Estimated by a model fitted to DFT

estimated HSE06 gives a N atom occupying an O lattice site adjacent to a Sc atom occupying a Si lattice site in α-quartz silica (space group P3<sub>2</sub>21) a pair binding energy (N<sub>O</sub><sup>•</sup> + Sc<sub>Si</sub><sup>×</sup> → (N<sub>O</sub>–Sc<sub>Si</sub>)<sup>•</sup>, energy cost of separating the pair) of 2.08 eV.
ML-HSE06 predicts that a Na atom occupying a Ga lattice site adjacent to a Zn atom occupying a Ga lattice site in GaN (gallium nitride) has a pair binding energy (Na<sub>Ga</sub>′′ + Zn<sub>Ga</sub>′ → (Na<sub>Ga</sub>–Zn<sub>Ga</sub>)′′′, energy cost of separating the pair) of -0.97 eV.
ML-HSE06 gives a C atom occupying an O lattice site adjacent to a Nb atom occupying a Sc lattice site in cubic scandium oxide a pair binding energy (C<sub>O</sub><sup>••••••</sup> + Nb<sub>Sc</sub><sup>••</sup> → (C<sub>O</sub>–Nb<sub>Sc</sub>)<sup>••••••••</sup>, energy cost of separating the pair) of -2.48 eV.
ML-predicted HSE06 predicts that a Ca atom occupying a Zr lattice site adjacent to a S atom occupying an O lattice site in ordered Hf<sub>0.5</sub>Zr<sub>0.5</sub>O<sub>2</sub> (space group Pc) (an ordered alloy) has a pair binding energy (n-type limit, E<sub>F</sub> = E<sub>c</sub>, energy cost of separating the pair) of 0.11 eV.